tetragonal samarium indium oxide Sm2InO2 (I4/mmm) was studied in ML-r2SCAN meta-GGA, where its single-crystal elastic constant C12 equals 59 GPa.

Within ML-r2SCAN meta-GGA, hexagonal samarium gold germanide SmAuGe (P63mc) is found to have a single-crystal elastic constant C12 of 94 GPa.

Within ML-r2SCAN meta-GGA, trigonal TiCr2C2H (P-3m1) is found to have a single-crystal elastic constant C12 of 96 GPa.

Sr3YSb3 (P213) was studied in ML-r2SCAN+rVV10, where its single-crystal elastic constant C12 equals 17 GPa.